C21H18Si(011) surface (P-1) was studied in ML-r²SCAN, where its adsorption energy of N by r2SCAN equals 1.7 eV.
Within ML-HSE06, HgRb2Se2 (C2/m) is found to have an estimated band gap of 2.7 eV.
Within ML-r2SCAN+rVV10, Sn3PAs2(110) surface (I4/mmm) is found to have a work function of 4.4 eV.
tetragonal MnIr(101)/cubic SiGe(110) was studied in ML-r2SCAN+rVV10 with HSE06 band edges (remark: this method failed a lab check), where its electron barrier equals 0.7 eV.
A neutral Ag vacancy defect in Ag3Rh4Ta (P4/mmm) (at the Ag-rich extreme) was studied in ML-r²SCAN, where its defect formation energy equals 1.1 eV.
PuCa6O12 (R-3) was studied in ML-r²SCAN, where its bulk modulus equals 101 GPa.
Within ML-HSE06, Fe2Lu3Y3O12 (P4_2/nmc) is found to have an energy of formation of -3.2 eV per atom.
Within ML-r²SCAN, RbH2Cl3 (C2/c) is found to have an energy of formation of -1.2 eV per atom.
Within ML-HSE06+SOC, the junction between CdS0.375Se0.5625Te0.0625 and ZnTe on a (110) GaAs0.4375Sb0.5625 substrate (remark: this method failed a lab check) is found to have an electron barrier from the first layer into the second of 1.4 eV.
2L-LiBrO2 was studied in ML-r2SCAN+rVV10 (remark: this method failed a lab check), where its work of separation equals 0.32 J/m².
Within ML-r2SCAN with HSE06's shift, amorphous Ge0.41Se0.19S0.4 (remark: a learned potential made the glass; this method failed a lab check) is found to have an estimated Tauc gap of 1.6 eV.
Within ML-r²SCAN, amorphous W0.52Hf0.32B0.16 (remark: a learned potential made the glass) is found to have a formation energy of 0.1 eV/atom.
amorphous Si0.32Al0.28Y0.28Ta0.12O1.78 was studied in an ML model of a learned potential, where its density equals 4.1 g/cm³.
R-3m HgIn(01-12) on Ama2 Sr2GeSe4(010) was studied in ML-r2SCAN+rVV10 (remark: this method failed a lab check), where its work of separation equals 0.5 J/m².
MnNaP2O7 (P2_1) was studied in ML-r2SCAN+U, where its hole mass equals 4 m_e.
Within ML-r2SCAN+U+rVV10, Mn3MgO10 (P1) (remark: without LO-TO splitting) is found to have a top optical phonon of 1318 cm⁻¹.
Within ML-r2SCAN with HSE06's shift, amorphous Hf72Au26Ca2 oxide (remark: a learned potential made the glass; this method failed a lab check) is found to have an estimated Tauc gap of 4.0 eV.
Within ML-r2SCAN+U, VNi2NO6 (Pnma) is found to have a hole mass of 5 m_e.
single-layer arsenene on a ZrN(100) electrode was studied in ML-r2SCAN+rVV10, where its unrelaxed work of separation equals 1.3 J/m².
Within ML-r²SCAN, Ti4BiP (I4mm) is found to have an estimated band gap of 0.0 eV.
amorphous K34Si20Se46 was studied in ML-r2SCAN with HSE06's shift (remark: a learned potential made the glass; this method failed a lab check), where its estimated Tauc gap equals 2.8 eV.
Within ML-r²SCAN, BiRhMn (Pnma) is found to have a plasma frequency of 3.6 eV.
Within ML-r²SCAN, La2Si4O11 (C2) is found to have an electronic permittivity of 3.0.
A neutral Te vacancy defect in NiTa2Te5 (Cmcm) (at the Te-rich extreme) was studied in ML-r2SCAN+rVV10, where its defect formation energy equals 2.2 eV.
YGe on GaN(10-10) was studied in ML-r²SCAN, where its interface energy equals 0.8 J/m².
Within ML-r2SCAN+rVV10 with HSE06 band edges, Ca(111)/ZrO2-terminated cubic perovskite-structured BaZrO3(001) is found to have an electron barrier of 0.1 eV.
amorphous Cr75Bi21Zr4 oxynitride with 44% N was studied in ML-r2SCAN+rVV10 (remark: a learned potential made the glass), where its density equals 5.6 g/cm³.
Within ML-r2SCAN+rVV10, Pnma Pt2Ge3(100) on Cc BiScO3(010) (remark: this method failed a lab check) is found to have a work of separation of 1.4 J/m².
GeTiO4 (P3121) was studied in ML-HSE06, where its electronic permittivity equals 2.9.
Within ML-r²SCAN, Rh and Sn on each other's sites in RhSn (P63/mmc) (charge: 0) is found to have an energy to exchange two nearby atoms of 3.2 eV.
Within ML-r²SCAN, amorphous Sc49Bi23La16Zn12 oxide (remark: a learned potential made the glass) is found to have a static dielectric constant of 23.
Within ML-r²SCAN, a single Zr ↔ Ir site swap in IrV3Zr2 (R-3m) (charge: 0) is found to have an energy to exchange two nearby atoms of 2.7 eV.